{"compound": "trigonal zirconium ditelluride (0001)/rhombohedral Sb2Te2Se(0001) interface", "method": "ML-r²SCAN+rVV10", "remark": "this method failed a lab check", "work of separation per unit area [J/m^2]": 0.28}
{"compound": "α-W(110)/rhombohedral boron subphosphide (01-12) interface", "method": "ML-r²SCAN+rVV10", "remark": "this method failed a lab check", "work of separation per unit area [J/m^2]": 4.39}
{"compound": "orthorhombic LaAsTe(100)/trigonal bismuth phosphate (10-10) interface", "method": "ML-r²SCAN+rVV10", "remark": "this method failed a lab check", "work of separation per unit area [J/m^2]": 1.04}
{"compound": "body-centered cubic niobium(110)/cubic LaCd(111) interface", "method": "ML-r²SCAN+rVV10", "remark": "this method failed a lab check", "work of separation per unit area [J/m^2]": 2.56}
{"compound": "monoclinic arsenic telluride (201)/hexagonal vanadium aluminum carbide (0001) interface", "method": "ML-r²SCAN+rVV10", "remark": "this method failed a lab check", "work of separation per unit area [J/m^2]": 3.05}
{"compound": "tetragonal silver indium sulfide (101)/cubic silicon(100) interface, lattice match 2", "method": "ML-r²SCAN+rVV10", "remark": "this method failed a lab check", "work of separation per unit area [J/m^2]": 1.57}
{"compound": "rutile-type iridium oxide (110)/monoclinic NdCuS2(110) interface", "method": "ML-r²SCAN+rVV10", "remark": "this method failed a lab check", "work of separation per unit area [J/m^2]": 1.75}
{"compound": "delafossite PtCoO2(0001)/cubic ScPdSb(100) interface", "method": "ML-r²SCAN+rVV10", "remark": "this method failed a lab check", "work of separation per unit area [J/m^2]": 4.05}